* Zr6Mn2In2SnC2 [P3], (10-10) slab: ML-DFT-PBEsol E_surf 1.77 J m-2
* Au (110)/CaTa4O11 (11-20) interface: ML-r2SCAN+rVV10 with HSE06 band edges (remark: this method failed a lab check) n-type barrier height 1.99 eV